Calculated results with some random noise added

We ran approximate HSE06 on substitutional fluorine on the oxygen site neighboring substitutional nitrogen on the oxygen site in ferroelectric orthorhombic hafnia and found that its pair binding energy (isolated defects minus complex) for F(O)⁺ + N(O)⁰ ⇌ (F(O)–N(O))⁺ is 0.19 eV.
When substitutional tin neighboring the cobalt interstitial in silicon is calculated with approximate HSE06, the pair binding energy (isolated defects minus complex) for EF at the CBM is 0.07 eV.
When F on C's site next to a vacancy of C in 4H-SiC (P63mc) is calculated with approximate HSE06, the pair binding energy (isolated defects minus complex) for EF at the VBM is -1.85 eV.
We ran approximate HSE06 on substitutional fluorine on the oxygen site neighboring substitutional yttrium on the aluminum site in corundum (aluminum oxide) and found that its pair binding energy (isolated defects minus complex) for F(O)⁺ + Y(Al)⁰ ⇌ (F(O)–Y(Al))⁺ is -0.38 eV.
When substitutional arsenic on the silicon site neighboring an oxygen self-interstitial in α-quartz silicon dioxide (P3221) is calculated with approximate HSE06, the pair binding energy (isolated defects minus complex) for As(Si)⁺ + O(i)⁻ ⇌ (As(Si)–O(i))⁰ is 1.89 eV.
When C on O's site next to interstitial H in monoclinic ZrO2 (P21/c) is calculated with approximate HSE06, the pair binding energy (isolated defects minus complex) for C(O)⁰ + H(i)⁺ ⇌ (C(O)–H(i))⁺ is 1.49 eV.
We ran approximate HSE06 on Cd on Ga's site next to In on Ga's site in wurtzite GaN (P63mc) and found that its pair binding energy (isolated defects minus complex) for Cd(Ga)⁺ + In(Ga)⁰ ⇌ (Cd(Ga)–In(Ga))⁺ is -0.63 eV.